Estimated by a model fitted to DFT

{"formula": "hafnia", "sg": "Pca2₁, No. 29", "case": "Re diffusing interstitially, polar orthorhombic, charge state +2", "xc": "ML-estimated DFT-r2SCAN", "migration barrier [eV]": 2.93}
{"formula": "zirconium dioxide", "sg": "P2₁/c, No. 14", "case": "Fe diffusing interstitially, monoclinic, charge state +2", "xc": "ML-DFT-r2SCAN", "migration barrier [eV]": 3.22}
{"formula": "aluminum arsenide", "sg": "F4̄3m, No. 216", "case": "Bi diffusing interstitially, zinc-blende, charge state -1", "xc": "ML-predicted DFT-r2SCAN", "migration barrier [eV]": 1.06}
{"formula": "cadmium telluride", "sg": "F4̄3m, No. 216", "case": "vacancy-assisted diffusion of substitutional Se on Te sites, zinc-blende, charge state 0", "xc": "ML-predicted DFT-HSE06", "migration barrier [eV]": 1.71}
{"formula": "silica", "sg": "P3₂21, No. 154", "case": "N diffusing interstitially, α-quartz, charge state 0", "xc": "ML-estimated DFT-HSE06", "migration barrier [eV]": 1.39}
{"formula": "cobalt disilicide", "sg": "Fm3̄m, No. 225", "case": "vacancy-assisted diffusion of substitutional Ca on Co sites, fluorite-type", "xc": "estimated DFT-r2SCAN", "migration barrier [eV]": 2.72}
{"formula": "CaF2", "sg": "Fm-3m", "case": "Pt migration by the interstitial mechanism, fluorite-type, charge +2", "xc": "surrogate DFT-r2SCAN", "migration barrier [eV]": 2.17}
{"formula": "zirconium nitride", "sg": "Fm3̄m, No. 225", "case": "vacancy-assisted diffusion of substitutional Ge on N sites, rock-salt", "xc": "ML-predicted DFT-r2SCAN", "migration barrier [eV]": 3.71}
{"formula": "germania", "sg": "P4₂/mnm, No. 136", "case": "P diffusing interstitially, rutile, charge state +1", "xc": "surrogate DFT-r2SCAN", "migration barrier [eV]": 1.69}
{"formula": "GaAs", "sg": "F-43m", "case": "C migration by the interstitial mechanism, zinc-blende, charge +2", "xc": "ML-estimated DFT-r2SCAN", "migration barrier [eV]": 1.03}
{"formula": "STO", "sg": "I4/mcm, No. 140", "case": "vacancy-assisted diffusion of substitutional Te on O sites, tetragonal, charge state +2", "xc": "ML-DFT-r2SCAN", "migration barrier [eV]": 1.57}
{"formula": "tin dioxide", "sg": "P4₂/mnm, No. 136", "case": "Br diffusing interstitially, rutile, charge state +3", "xc": "ML-predicted DFT-HSE06", "migration barrier [eV]": 1.16}
{"formula": "magnesium oxide", "sg": "Fm3̄m, No. 225", "case": "Sb diffusing interstitially, rock-salt, charge state +3", "xc": "estimated DFT-HSE06", "migration barrier [eV]": 2.3}
{"formula": "silicon", "sg": "Fd3̄m, No. 227", "case": "Be diffusing interstitially, diamond-cubic, charge state 0", "xc": "surrogate DFT-r2SCAN", "migration barrier [eV]": 0.6}
{"formula": "tin monoxide", "sg": "P4/nmm, No. 129", "case": "Zr diffusing interstitially, tetragonal, charge state +4", "xc": "ML-estimated DFT-r2SCAN", "migration barrier [eV]": 1.28}
{"formula": "silicon carbide", "sg": "F4̄3m, No. 216", "case": "Mo diffusing interstitially, 3C, charge state +2", "xc": "surrogate DFT-HSE06", "migration barrier [eV]": 2.73}